These calculated values have been blurred a little, so none is exact

approximate hybrid DFT (HSE06) gives a pair made of O at an interstitial site and a Si vacancy (O_{i}–V_{Si}) in β-Si3N4 (remark: v_Si–O_i(-4) may not be converged; v_Si–O_i can rearrange into a lower defect) a charge-state transition level (−3/−4) referenced to the VBM of 3.52 eV.